Estimates for ideal, clean interfaces

[surrogate r2SCAN+rVV10] Cmcm CaAg(010) on P-421m BaTe3(101) (remark: this method failed a lab check: work of separation): work of separation = 2.13 J/m²
[surrogate r2SCAN+rVV10] P6/mmm NbB2(0001) on Cmcm CaTi2O4(001): work of separation = 2.65 J/m²
[surrogate r2SCAN+rVV10] tetragonal MoO₂ (100) grown on LaS (100): work of separation = 1.94 J/m²
[surrogate r2SCAN+rVV10] CuInS₂ (110) grown on SrN₂O₆ (110): work of separation = 0.34 J/m²
[surrogate r2SCAN+rVV10] CaPtO₃ (110) grown on PbS (110): work of separation = 1.18 J/m²
[surrogate r2SCAN+rVV10] P4/mmm PdHg(101) on P-3m1 Pr2O2S(0001) (remark: this method failed a lab check: work of separation): work of separation = 0.76 J/m²
[surrogate r2SCAN+rVV10] Co₂B (110) grown on Tm (0001): work of separation = 4.49 J/m²
[surrogate r2SCAN+rVV10] ZrC (100) grown on CdCl₂ (0001) (remark: this method failed a lab check: work of separation): work of separation = 0.45 J/m²
[surrogate r2SCAN+rVV10] Ti₃AlC (100) grown on Co₃O₄ (100) (remark: this method failed a lab check: work of separation): work of separation = 6.89 J/m²
[surrogate r2SCAN+rVV10] Pnma Ni2Si(001) on I4/mcm Fe2B(001): work of separation = 4.29 J/m²
[surrogate r2SCAN+rVV10] cubic LaAlO₃ (110) grown on BaSb₂O₆ (101̄2): work of separation = 1.63 J/m²
[surrogate r2SCAN+rVV10] Fe₃Si (100) grown on TiN (100): work of separation = 3.13 J/m²